Estimated by a model fitted to DFT

Formula, Method, Remark, Work of separation [J/m²]
bcc Mo (100) grown on zinc-blende BeTe (110), surrogate r2SCAN+rVV10, this method failed a lab check: work of separation, 2.28
I4/mmm In(101) on I4/m Ti5Se4(110), surrogate r2SCAN+rVV10, -, 0.91
L12 VRh3 (111) grown on hexagonal BeO (0001)A, surrogate r2SCAN+rVV10, this method failed a lab check: work of separation, 2.59
cubic HfRu (110) grown on hcp Er (10-10), surrogate r2SCAN+rVV10, -, 3.26